The ML-estimated highest Raman-active frequency of CuSn2I is on the order of 180 cm⁻¹.